Pt<sub>21</sub>Ti<sub>2</sub>B<sub>6</sub> in Fm-3m | ML-DFT-r2SCAN | heat of formation -0.4 eV atom⁻¹
marcasite-type sodium superoxide, (001) surface plane, from the bulk band edges | ML-DFT-HSE06 | ionization potential 5.4 eV
ordered Ti<sub>0.75</sub>Zr<sub>0.25</sub>O<sub>2</sub> in P2/m, (102) surface plane | ML-DFT-r2SCAN | ionization potential 7.7 eV
glassy Si<sub>0.72</sub>Al<sub>0.28</sub>O<sub>0.507</sub>N<sub>0.902</sub> | ML-r2SCAN+rVV10 (remark: a learned potential made the glass) | formation energy -1.8 eV atom⁻¹
GaOs<sub>4</sub>Hf<sub>3</sub> in Im-3m, paired Os-on-Ga and Ga-on-Os antisites, charge: 0 | ML-DFT-r2SCAN | site-exchange energy for two neighboring atoms 1.1 eV
glassy 73SiO<sub>2</sub>–21TiO<sub>2</sub>–6HfO<sub>2</sub> (mol%) | ML-r2SCAN with HSE06's shift (remark: a learned potential made the glass; this method failed a lab check) | estimated Tauc optical gap 4.9 eV
AgZn2InTe4 in I-42m, N on Te's site | ML-DFT-HSE06 (remark: further charges may be stable) | (−/0) level relative to the valence band maximum 0.0 eV
Fe<sub>2</sub>Cs<sub>3</sub>Br<sub>3</sub>Cl<sub>4</sub> in Imm2 | ML-r2SCAN+rVV10 | electron effective mass m* 11 mₑ
GaP/GaAs0.375P0.625 on GaAs(001) | ML-HSE06 + spin-orbit coupling (remark: this method failed a lab check) | E<sub>v</sub>(GaP) - E<sub>v</sub>(GaAs<sub>0.375</sub>P<sub>0.625</sub>) -0.1 eV
Sn(100) on ZrO2(001) (baddeleyite structure) | ML-r2SCAN+rVV10 with HSE06 band edges | n-SBH 1.2 eV
glassy Se<sub>27</sub>S<sub>52</sub>Si<sub>21</sub> | an ML model of a learned potential | mass density ρ<sub>m</sub> 2.3 g/cm^3
β-Al0.25Ga1.75O3/β-Al0.75In0.5Ga0.75O3 on β-AlGaO3(−201) | an ML model of a dielectric-dependent hybrid + spin-orbit coupling (remark: this method failed a lab check) | E<sub>v</sub>(β-Al<sub>0.25</sub>Ga<sub>1.75</sub>O<sub>3</sub>) - E<sub>v</sub>(β-Al<sub>0.75</sub>In<sub>0.5</sub>Ga<sub>0.75</sub>O<sub>3</sub>) -0.4 eV
Sc7Fe2Se13 in P3121 | ML-HSE06+D3 | estimated VBM–CBM gap 0.9 eV
Zn<sub>7</sub>MgGe<sub>8</sub>N<sub>16</sub> in Fdd2 | ML-DFT-HSE06 | optical dielectric constant 5.1
SrGeN<sub>2</sub> in P2<sub>1</sub>/c | ML-r2SCAN, averaged at 300 K, over all directions | mean hole effective mass m<sub>h</sub>* 1.5 mₑ
amorphous S30Se70 | ML-DFT-HSE06 (remark: a learned potential made the glass) | estimated band gap (tail states excluded) 2.5 eV
Ga<sub>2</sub>V<sub>3</sub>N in P4<sub>1</sub>32 | ML-r2SCAN+rVV10, quasi-harmonic to first order | average linear CTE at 300 K (r2SCAN) 8 ppm/°C
GaZn<sub>2</sub>Sc in Cmcm | ML-PBEsol + spin-orbit coupling | resistivity ρ at 300 K 23 micro-ohm cm
Zn3Mg on amorphous SiO2 | ML-DFT-r2SCAN (remark: a learned potential made the glass; this method failed a lab check) | gate electrode EWF 3.6 eV
BaKP in P-62m | ML-r2SCAN, quasi-harmonic to first order | average linear CTE at 300 K (r2SCAN) 20 ppm/°C
interface of Si with Zn<sub>0.5625</sub>Cd<sub>0.1875</sub>Mg<sub>0.25</sub>Se, coherently strained to (110)-oriented Zn<sub>0.6875</sub>Cd<sub>0.3125</sub>Se | ML-HSE06 + spin-orbit coupling (remark: this method failed a lab check) | E<sub>c</sub>(Zn<sub>0.5625</sub>Cd<sub>0.1875</sub>Mg<sub>0.25</sub>Se) - E<sub>c</sub>(Si) 0.3 eV
K<sub>6</sub>Cd<sub>2</sub>O<sub>8</sub> in R3m, (11-20) surface plane | ML-DFT-r2SCAN | surface formation energy 0.3 J m-2
MgCa<sub>4</sub> in C2/m, (201) surface plane | ML-DFT-r2SCAN | surface formation energy 0.5 J m-2
glassy 55.6Al<sub>2</sub>O<sub>3</sub>–38.7SiO<sub>2</sub>–5.6Sc<sub>2</sub>O<sub>3</sub> (mol%) | ML-DFT-r2SCAN (remark: a learned potential made the glass) | estimated bandgap energy with band tails included 4.3 eV